These calculated values have been blurred a little, so none is exact.

We consider In for Si in plane 3 (site 4, with 4 Si as neighbours) at a contact of amorphous Ti0.50Si0.50 on Si, sample 3, for which the approximate r²SCAN (VASP, relaxed, spin orbit: False) ΔSBH for electrons is about 0.36 eV.
The value we adopt for the approximate r²SCAN+rVV10 with HSE06 band edges hole barrier from RbSmO2 into NaBr of R-3m RbSmO2(0001) on Fm-3m NaBr(100) (remark: 4f levels left out) is 4.29 eV.
Result for Al on Si's site next to interstitial Ni in diamond cubic Si (Fd-3m), approximate HSE level, transition level ε(0/−) measured down from the CBM: 0.09 eV.
Estimated transition level ε(+/−) measured from the VBM for S on O's site next to interstitial N in monoclinic HfO2 (P21/c) (remark: S_O–N_i(+1) can rearrange into a lower defect; S_O–N_i(-1) can rearrange into a lower defect; S_O–N_i can rearrange into a lower defect; a level of S_O–N_i may be missing) (approximate r²SCAN): 2.19 eV.
With exchange and correlation described by approximate r²SCAN, the upper bound to the energy barrier for migration in three dimensions for interstitial vanadium diffusion in AlN (+2 charge state, unpaired electrons: 3) (remark: r2SCAN's barrier changed by +0.47 eV from the smaller supercell to the larger, so it may not be converged in the cell's size) is 3.08 eV.
The approximate r²SCAN (VASP, relaxed) functional places the E_seg (bulk → site) for a-Co0.50Si0.50/Si interface model 3 with P_Si in plane 4 (site 1, 4 Si in the first shell) at about -0.72 eV.
Applied to silver(100) deposited on silver phosphate (110) (remark: this method failed a lab check: a barrier's change between two metals on one substrate), approximate r²SCAN+rVV10 with HSE06 band edges gives the ΦBp as 1.0 eV.
The approximate HSE data give the E_bind (Nb(Hf)^- + O(i)^2- -> (Nb(Hf)-O(i))^3-, > 0 is attractive) for the niobium–oxygen complex (Nb(Hf)–O(i)) in baddeleyite-type HfO2 (remark: the host may rearrange around Nb_Hf–O_i(-3)) as -0.43 eV.
The approximate HSE number for the E_bind (neutral defects, > 0 is attractive) of Au on Si's site next to B on Si's site in diamond cubic Si (Fd-3m) is 0.20 eV.
With approximate r²SCAN+rVV10 with HSE06 band edges, the hole barrier from MoSi2N4 into Mg(OH)2 for 1L-magnesium hydroxide/1L-MoSi2N4 (remark: this method failed a lab check: barrier for holes) is about -0.19 eV.
Approximate r²SCAN (VASP, relaxed) | Ga for Si in plane 1 (site 1, with 2 Ge and 2 Si as neighbours) at a contact of amorphous Ti0.50(Si,Ge)0.50 on Si0.5Ge0.5, sample 11 | E_seg (bulk → site) | about -0.3 eV
Checked the approximate HSE06 + SOC electron barrier from In0.9375Al0.0625As0.875Sb0.125 into GaSb for the In0.9375Al0.0625As0.875Sb0.125–gallium antimonide heterointerface on GaSb(001) and got about 0.84 eV.
For vacancy-assisted diffusion of substitutional calcium on magnesium sites in MgO (-2 charge state), we find the approximate HSE three-dimensional migration energy to be 2.37 eV.
Note on 1L-boron nitride/1L-gallium selenide: electron barrier from GaSe into BN with approximate r²SCAN+rVV10 with HSE06 band edges is 2.45 eV.
Evaluating the transition level ε(−/2−) measured from the VBM for S on N's site next to a vacancy of B in BN (F-43m) with approximate HSE gives about 3.06 eV.
For the upper bound to the energy barrier for migration in three dimensions of Ti migration by the interstitial mechanism in YF3 (Pnma, orthorhombic, charge +4), approximate r²SCAN yields 1.51 eV.
